A fitted model's guesses.

According to ML-HSE06 on a learned potential's paths, Ga migration by the vacancy mechanism in Ga4Ge2Te4S [C2/m] (charge: 2, path: the easiest) has a barrier height for migration of 1.02 eV.